Output of a DFT surrogate for possibly hypothetical materials (not calculations)

Compound  Space group  Case  Functional  VBM depth below vacuum [eV]
GaVO4  C2/m, No. 12  (100) facet, from the bulk band edges  ML-r2SCAN  9.50
Gd3Ta3Sb7Ru3Au3  P-1, No. 2  (110) facet, from the bulk band edges  ML-r2SCAN  4.40